# Neural-network predictions for possibly hypothetical materials (not first-principles results)

With ML-r²SCAN, we obtain for Hf2Au3 (space group P4/nmm, tetragonal) an ω_p of 3.10 eV. With ML-GGA-PBEsol, we obtain for Ru4NiAlSi4(11-20) (space group R3m, rhombohedral) an E_vac − E_F of 4.95 eV. Calculations on NiBi2 on top of 3C-SiC(001) with ML-r2SCAN with HSE06 band edges (remark: this method failed a lab check) yield an electron Schottky barrier of 0.66 eV. Calculations on Ni2In3 on ZnTe(001) with ML-r²SCAN yield an interfacial energy σ of 0.78 J/m².